Ni(111) on a LiCl(110) (rock salt structure) substrate; ML-r2SCAN+rVV10 with HSE06 band edges; Schottky barrier to the conduction band 3.70 eV
amorphous SiO2/HfO2 stack with an oxide layer whose cations are 75% vanadium and 25% dysprosium; ML-DFT (r2SCAN) (remark: a learned potential made the glass; this method failed a lab check; the HfO2 is largely crystalline); shift in threshold voltage -0.215 V
non-crystalline As0.56Ga0.44; ML-r2SCAN+rVV10 (remark: a learned potential made the glass); mass density (ρ) 5.23 g/cc
ZrZn2/BeTe(001); ML-r2SCAN with HSE06 band edges (remark: this method failed a lab check); Schottky barrier to the conduction band 1.80 eV
FeSbZrS5 in P2_1/m, no. 11; ML-r2SCAN+rVV10; heat of formation -0.89 eV per atom
CaTa2O6 in P-6; ML-HSE06, on the structure from r2SCAN; optical dielectric constant 4.32
Na2Sr2PoP4O15 in P4/nbm, at 300 K; ML-DFT (r2SCAN); isotopically pure κph 1.34 W/m·K
Mg3CdIn4Te4As4 in C2; ML-r2SCAN and r2SCAN+rVV10; optical dielectric constant 8.2
non-crystalline Te0.72Ga0.25Ge0.03; ML-r2SCAN with HSE06's shift (remark: a learned potential made the glass; this method failed a lab check); estimated Tauc band gap 0.72 eV
non-crystalline scandium tantalum silicon aluminum oxynitride (Ta/(Sc+Ta+Si+Al) = 0.33, Si/(Sc+Ta+Si+Al) = 0.24, Al/(Sc+Ta+Si+Al) = 0.09, N/(N+O) = 0.4); ML-hybrid DFT (HSE06) (remark: a learned potential made the glass); estimated bandgap with tail states 3.58 eV
Na2OHI in Pnma, no. 62, I self-interstitial (I_i); ML-r2SCAN with HSE06 band edges (remark: further charges may be stable); (-/0) CTL above the VBM 2.00 eV
LuEu3O6 in C2, Ni on Lu's site; ML-r2SCAN with HSE06 band edges (remark: further charges may be stable); (0/+) CTL above the VBM 0.88 eV
GdRbSiSe4 in P2_1, no. 4, (001) surface plane, from the bulk band edges; ML-DFT (r2SCAN); ionization potential 3.83 eV
barium molybdenum nitride (Ba3Mo2N6) in Imm2, no. 44; ML-DFT (r2SCAN); optical dielectric constant 6.60
Co28Ni in I-43m; ML-DFT (r2SCAN); bulk modulus B 213 GPa
interface of LaAl0.25Sc0.75O3 with LaAlO3 (substrate: Ba0.5Ca0.5GeO3(001)); an ML model of a dielectric-dependent hybrid + spin-orbit coupling (remark: this method failed a lab check); CBO (LaAlO3 − LaAl0.25Sc0.75O3) -0.71 eV
rubidium potassium iridium chloride (Rb2KIrCl6) in P-3m1, no. 164, at 300 kelvin; ML-r2SCAN+rVV10; isotopically pure κph 0.59 W/m·K
calcium ruthenium oxide (CaRuO3) in Cm, no. 8; ML-PBEsol+U (remark: without LO-TO splitting); highest-frequency Γ mode without LO–TO splitting 664 cm⁻¹
In2Sr6Te2S11 in Pmc2_1, no. 26, at 300 kelvin; ML-r2SCAN+rVV10; isotopically pure κph 1.17 W/m·K
HfSe3(001)/Te(10-10) interface; ML-r2SCAN+rVV10 with HSE06 band edges; VBO (HfSe3 − Te) -0.84 eV
a-Ir0.87P0.08B0.05; ML-DFT (r2SCAN) (remark: a learned potential made the glass; the modulus is about 15% above a fully relaxed glass's); modulus of elasticity 168 GPa
interface of Cd0.125Zn0.875O with In0.1875Ga0.8125N (substrate: AlN(10−10)); ML-HSE06 + spin-orbit coupling (remark: this method failed a lab check); VBO (Cd0.125Zn0.875O − In0.1875Ga0.8125N) -0.06 eV
YGaCrF6 in C2; ML-r2SCAN+U; electron effective mass m* 4.9 m₀
intermetallic CuPt2 in I4_1/amd, no. 141; ML-DFT (PBEsol); electron-phonon resistivity at 300 K 14.5 μΩ·cm
NTe2 in Pmn2_1, no. 31; ML-r2SCAN+rVV10 (remark: without LO-TO splitting); highest-frequency Γ mode without LO–TO splitting 1731 cm⁻¹
lithium niobium oxide (LiNbO3) in Cmcm, no. 63; ML-hybrid DFT (HSE06); optical dielectric constant 4.77
Hf2As in I4/mmm, (001) surface; ML-DFT (r2SCAN); vacuum work function 3.13 eV
nickel cobalt vanadium oxide (NiCoV4O12) in C2, no. 5; ML-r2SCAN+U, with HSE06's ε∞; ε(0) 8.6
ScPd2Ga on GaN(0001); ML-r2SCAN with HSE06 band edges (remark: this method failed a lab check); Schottky barrier to the conduction band 1.05 eV
non-crystalline Se0.69Ga0.12Si0.11Ge0.08; ML-r2SCAN+D3 (remark: a learned potential made the glass); formation energy -0.33 eV per atom
TlCsP2S6 in Pmmn, no. 59; ML-hybrid DFT (HSE06); optical dielectric constant 4.40
single-layer PdSe2 on a Ti(0001) electrode; ML-r2SCAN+rVV10 with HSE06 band edges (remark: this method failed a lab check); Schottky barrier to the conduction band 1.20 eV